Crystal	Functional	Remark	Result
SrTi0.5Hf0.5O3/AgSb0.25Nb0.75O3 heterojunction on a (001) SrHf0.25Ge0.75O3 substrate	an ML model of a dielectric-dependent hybrid+SOC	this method failed a lab check	conduction-band offset (AgNb0.75Sb0.25O3 minus SrHf0.5Ti0.5O3) -1.5 eV
amorphous La61Y29Si10 oxide	ML-r2SCAN	a learned potential made the glass	energy of formation -3.5 eV per atom